Crystal & Symmetry & Method & Imaginary part of the dielectric constant at a wavelength of 633 nm \\
\hline
Ca$_{8}$Ni$_{2}$O & C2/m, no. 12 & ML-r2SCAN+rVV10 & 8.1 \\
VTc$_{2}$Mo & Immm, no. 71 & ML-r2SCAN meta-GGA & 38.8 \\
Zn$_{7}$Pb$_{2}$ & P$\bar{3}$m1, no. 164 & ML-r2SCAN meta-GGA & 25.2 \\
Y$_{2}$AuSb$_{4}$ & P1, no. 1 & ML-r2SCAN meta-GGA & 18.3 \\
BaNiGe & Pnma, no. 62 & ML-r2SCAN meta-GGA & 10.5 \\
Cr$_{4}$PdAl & I422, no. 97 & ML-r2SCAN meta-GGA & 22.3 \\
Zr$_{2}$Ir$_{5}$SnB$_{2}$ & P4/mbm, no. 127 & ML-r2SCAN meta-GGA & 18.4 \\
Mg$_{2}$IrAl$_{3}$ & P6$_{3}$/mmc, no. 194 & ML-r2SCAN meta-GGA & 20.5 \\
SrCu$_{3}$O$_{4}$ & Pm$\bar{3}$n, no. 223 & ML-r2SCAN meta-GGA & 3.3 \\
L12 USn$_{3}$ & - & ML-r2SCAN meta-GGA & 26.8 \\
Hf$_{3}$V$_{3}$Co$_{9}$Ir$_{2}$Rh$_{15}$ & P4/mmm, no. 123 & ML-r2SCAN meta-GGA & 37.5 \\
Ca$_{5}$RhSn$_{2}$ & Pbam, no. 55 & ML-r2SCAN meta-GGA & 16.8 \\
Zn$_{2}$GeRh & P4/mmm, no. 123 & ML-r2SCAN meta-GGA & 17.5 \\
Co3SmB2 & P6/mmm & ML-r2SCAN meta-GGA & 21.8 \\
CeRuSi$_{2}$ & Cmcm, no. 63 & ML-r2SCAN meta-GGA & 18.2 \\
TaVWMo$_{3}$ & P2$_{1}$/m, no. 11 & ML-r2SCAN meta-GGA & 27.3 \\
Sr$_{2}$AuAl & R3m, no. 160 & ML-r2SCAN+rVV10 & 6.7 \\
BaSr$_{2}$Fe$_{5}$ & P6$_{3}$/mmc, no. 194 & ML-r2SCAN meta-GGA & 13.2 \\
Sc$_{2}$Cu & Pnma, no. 62 & ML-r2SCAN meta-GGA & 16.4 \\
Tm5ZrSb6 & C2/m & ML-r2SCAN+rVV10 & 13.1 \\
NiIrP & F$\bar{4}$3m, no. 216 & ML-r2SCAN meta-GGA & 18.0 \\
Ca2Ti2Ga3 & C2/m & ML-r2SCAN meta-GGA & 18.0 \\
Mn$_{5}$FeIr$_{6}$ & Cmmm, no. 65 & ML-r2SCAN meta-GGA & 37.9 \\
Hf$_{2}$Pt$_{9}$Ge & P4/mmm, no. 123 & ML-r2SCAN meta-GGA & 31.6 \\
Ir$_{3}$NbS$_{8}$ & R$\bar{3}$m, no. 166 & ML-r2SCAN+rVV10 & 6.1 \\
AuRhSnAs3 & Cmcm & ML-r2SCAN meta-GGA & 24.3 \\
LaCoZn & Pnma, no. 62 & ML-r2SCAN meta-GGA & 24.8 \\
LaIr$_{3}$Pt$_{2}$ & P6/mmm, no. 191 & ML-r2SCAN meta-GGA & 26.3 \\
LaGaRh & P4/nmm, no. 129 & ML-r2SCAN meta-GGA & 17.6 \\
Mg4Ge3As & R-3m & ML-r2SCAN meta-GGA & 6.7 \\
Nb$_{2}$Ni$_{24}$Ir$_{2}$Au$_{3}$ & I4/mmm, no. 139 & ML-r2SCAN meta-GGA & 28.0 \\
Ta$_{8}$Ga$_{2}$BiP & C2/m, no. 12 & ML-r2SCAN meta-GGA & 23.9 \\